Machine-learning estimates, not calculations

Task: estimate the estimated HSE06 result for an interstitial fluorine atom complexed with a substitutional gallium impurity (F_i–Ga_C) in cubic diamond (carbon) (remark: shallow levels aren't counted).
Answer: ε(0/1-) − E_v 1.61 eV

Q: What does estimated HSE06 give for a tin dopant on a tungsten site complexed with an oxygen dopant on a selenium site (Sn_W–O_Se) in 2H-tungsten diselenide (P63/mmc, No. 194) (remark: shallow levels aren't counted)?
A: The ε(1-/2-) − E_v is 0.69 eV.

Task: estimate the surrogate HSE06 result for Zn on La's site next to interstitial Na in hexagonal La2O3 (P-3m1) (remark: shallow levels aren't counted).
Answer: ε(1+/0) − E_v 0.77 eV

Q: What does ML-predicted HSE06 give for Fe on B's site next to interstitial F in h-BN (P63/mmc) (remark: shallow levels aren't counted)?
A: The ε(1-/2-) − E_v is 4.45 eV.

Q: What does ML-predicted HSE06 give for an interstitial vanadium atom complexed with a phosphorus dopant on an oxygen site in alpha-quartz silica (P3221, No. 154) (remark: shallow levels aren't counted)?
A: The ε(4+/3+) − E_v is 0.22 eV.

Task: estimate the ML-estimated HSE06 result for a scandium dopant on an aluminum site complexed with a carbon dopant on an oxygen site (Sc_Al–C_O) in α-alumina (R-3c, No. 167) (remark: shallow levels aren't counted).
Answer: ε(1+/0) − E_v 3.01 eV

Q: What does ML-estimated HSE06 give for a phosphorus dopant on a hafnium site complexed with a nitrogen dopant on an oxygen site (P_Hf–N_O) in hafnium oxide (Pca21, No. 29) (remark: shallow levels aren't counted)?
A: The ε(2+/0) − E_v is 1.92 eV.

Task: estimate the estimated HSE06 result for a tungsten dopant on a titanium site complexed with an indium dopant on a titanium site (W_Ti–In_Ti) in anatase titanium dioxide (I41/amd, No. 141) (remark: shallow levels aren't counted).
Answer: ε(2+/1+) − E_v 0.61 eV